# Neural-network predictions for materials that may not exist (not simulated directly)

CoAl(110)/rutile-structured GeO2(110) interface by ML-r2SCAN+rVV10 with HSE06 band edges => φBn 0.74 eV